These calculated values have been blurred a little, so none is exact

Formula  Case  Functional  Result
wurtzite GaN  empty Ga lattice site with a vacancy left by a missing N atom as its nearest neighbour  approximate HSE06  binding energy (Fermi level at the valence band's top) 1.45 eV
bixbyite In2O3  Si_In-O_i pair  approximate HSE06  binding energy (positive if they attract) (Si_In(+1) + O_i(-2) → Si_In–O_i(-1)) 0.92 eV